We used a machine-learned model to estimate what the named method would give for every value below; these are not calculations or measurements. Some random noise has been added.

The short answer is that the ML-predicted r2SCAN relaxed separation work (lower of the values for leaving the impurity on the film or on the substrate) for an interface holding an amount of Zr equivalent to 0.89 ML between Ce(111) and delafossite-type PtCoO2(11-20) (remark: not checked against measurements) is about 1.9 J/m².
The value we adopt for the ML-predicted r2SCAN+rVV10 relaxed work of separation of the V(110)/rock salt-type NaF(001) interface after the addition of 12.8 atoms of Si per square nanometre (remark: this method failed a lab check: a work of adhesion's change between two substrates) is 0.3 J/m2.
In the case of Fe(110) in contact with β-NaFeO2-type MgSiN2(100) across an interface containing 1.1e15 N atoms per square centimetre (remark: not checked against measurements), the relaxed separation work (lower of the values for leaving the impurity on the film or on the substrate) from ML-predicted r2SCAN is 1.5 J/m2.
The ML-predicted r2SCAN prediction for the interfacial work of separation (both surfaces relaxed, impurity retained by the one that binds it more strongly) of the CuAu(101)-on-anti-CdI2-type Ta2C(01-11) interface carrying 13.4 atoms of Cl per square nanometre (remark: not checked against measurements) is 1.22 J/m².
What does ML-predicted r2SCAN give for the relaxed adhesion energy (work per area to split the interface, minimized over which surface keeps the impurity) of an interface holding 0.36 ML of C between CuPd(110) and HfO2(101) (tetragonal zirconia structure) (remark: not checked against measurements)? 0.5 J/m².
With ML-predicted r2SCAN+rVV10, the work of separation after relaxation for an interface holding S at a coverage of 0.31 ML between Au(111) and α-MoB-type MoB(112) (remark: this method has passed no lab check, and failed one on pairs that react) is about 0.9 J/m².
The table lists the ML-predicted r2SCAN relaxed separation work (lower of the values for leaving the impurity on the film or on the substrate) for Pd(001)/baddeleyite-type HfO2(111) with a sheet density of 1.0e15 P atoms per cm² between film and substrate (remark: not checked against measurements) as 0.18 J/m².
